Machine-learning estimates, not calculations

| compound | case | theory | pair binding energy at total charge +1 [eV] |
|---|---|---|---|
| monoclinic HfO2 | complex of an interstitial O atom and substitutional In on the Hf site at nearest-neighbour separation | estimated HSE06 | 0.93 |